Fd-3m Si(111) on R-3m Sb2Te2Se(0001) by ML-r2SCAN+rVV10 with HSE06 band edges => valence band step from Sb2Te2Se to Si -0.21 eV
cubic CaO(100)/tetragonal Ga2AsP(112) [zincblende (110)] heterostructure, lattice match 2 by ML-r2SCAN+rVV10 with HSE06 band edges => valence band step from Ga2AsP to CaO -1.80 eV